Machine-learning estimates for known or invented materials (not calculations).

Fm-3m NdS(100) on P-3m1 SrZn2As2(0001), fit 2 by ML-r2SCAN+rVV10 with HSE06 band edges (remark: this method failed a lab check; 4f levels left out) -> n-type barrier height 0.27 eV
InP(110) [F-43m] covered by VN(100) [Fm-3m] by ML-r2SCAN+rVV10 with HSE06 band edges (remark: this method failed a lab check) -> n-type barrier height 0.32 eV
C(111) [Fd-3m] covered by Ir(100) [Fm-3m] by ML-r2SCAN+rVV10 with HSE06 band edges (remark: this method failed a lab check) -> n-type barrier height 4.36 eV
BaNiO3(10-10) [P63/mmc] covered by Ti2AlC(0001) [P63/mmc] by ML-r2SCAN+rVV10 with HSE06 band edges (remark: this method failed a lab check) -> n-type barrier height 0.73 eV